Task: estimate the ML model of the study of a defect (r2SCAN, against HSE06's band edges) result for a F_i center in ordered Li4Mg0.5Cd0.5Ge2S7 [C2] (remark: further charges may be stable).
Answer: defect's formation energy in mid-gap, under the growth that favours it 1.42 eV

Q: What does ML-r2SCAN with HSE06 band edges give for Dy on Y's site in Y7MgZrRh7O24 [P-1] (in the growth that favours it most) (remark: further charges may be stable)?
A: The formation energy with Fermi level in mid gap is 0.01 eV.

Q: What does ML-r2SCAN+rVV10 with HSE06 band edges give for a francium substitutional on strontium in Sr3Al2As4 (strontium aluminum arsenide) [C2/c] (Δμ at the growth limit of lowest defect ΔH_f) (remark: further charges may be stable)?
A: The formation energy with Fermi level in mid gap is 0.42 eV.

Q: What does ML-r2SCAN+rVV10 with HSE06 band edges give for C on Sb's site in RbSb2 [C2/m] (in the growth that favours it most) (remark: further charges may be stable)?
A: The formation energy with Fermi level in mid gap is 3.52 eV.

Q: What does an ML model of the study of a defect (r2SCAN, against HSE06's band edges) give for interstitial H in CsNaCl2 [P4/nmm] (remark: further charges may be stable)?
A: The defect's formation energy in mid-gap, under the growth that favours it is 2.10 eV.

Task: estimate the ML model of the study of a defect (r2SCAN, against HSE06's band edges) result for a Sb_Si center in BeCaSi2As4 [I-4] (remark: further charges may be stable).
Answer: defect's formation energy in mid-gap, under the growth that favours it 1.15 eV

Q: What does ML-r2SCAN with HSE06 band edges give for a v_Li center in Li2Hf4Te9 [P321] (in the growth limit that most favours this defect) (remark: further charges may be stable)?
A: The formation energy with Fermi level in mid gap is 0.07 eV.

Q: What does ML-r2SCAN+rVV10 with HSE06 band edges give for a Zn_As center in CaSr2As2 [P-3m1] (in the growth limit that most favours this defect) (remark: further charges may be stable)?
A: The formation energy with Fermi level in mid gap is 1.66 eV.

Task: estimate the ML-r2SCAN with HSE06 band edges result for a C_O center in MgSiO3 [C2/c] (in the growth limit that most favours this defect) (remark: further charges may be stable).
Answer: formation energy with Fermi level in mid gap 4.40 eV

Task: estimate the ML-r2SCAN with HSE06 band edges result for an Al_Sb center in Pa3Rh3Sb4 [I-43d] (in the growth limit that most favours this defect) (remark: further charges may be stable).
Answer: formation energy with Fermi level in mid gap 1.09 eV

Task: estimate the ML model of the study of a defect (r2SCAN+rVV10, against HSE06's band edges, with one trapped carrier's self-interaction removed) result for a Nb_W center in HgWO4 [C2/c] (remark: further charges may be stable).
Answer: defect's formation energy in mid-gap, under the growth that favours it 1.00 eV

Task: estimate the ML model of the study of a defect (r2SCAN, against HSE06's band edges, with one trapped carrier's self-interaction removed) result for Ta on Hg's site in MgHgTe2 [Pna21] (remark: further charges may be stable).
Answer: defect's formation energy in mid-gap, under the growth that favours it 1.72 eV

Q: What does an ML model of the study of a defect (r2SCAN, against HSE06's band edges, with one trapped carrier's self-interaction removed) give for an As_Se center in BaDyAgSe3 [Cmcm] (remark: further charges may be stable)?
A: The defect's formation energy in mid-gap, under the growth that favours it is 1.16 eV.

Task: estimate the ML-r2SCAN with HSE06 band edges result for a v_Sc center in Sc4GeS8 [C2/m] (in the growth limit that most favours this defect) (remark: further charges may be stable).
Answer: formation energy with Fermi level in mid gap 1.79 eV

Task: estimate the ML-r2SCAN+rVV10 with HSE06 band edges result for a v_S center in Na3Y3ZrS8 [R-3m] (in the growth limit that most favours this defect) (remark: further charges may be stable).
Answer: formation energy with Fermi level in mid gap 0.43 eV

Task: estimate the ML-r2SCAN+rVV10 with HSE06 band edges result for a v_Ta center in Ta2O9 [P-1] (in the growth limit that most favours this defect) (remark: further charges may be stable).
Answer: formation energy with Fermi level in mid gap 3.91 eV